ML estimates for materials that may not exist (not first-principles results)

ZnCo8Sc3 (#160) by ML-r2SCAN → spin polarisation of the current 43 %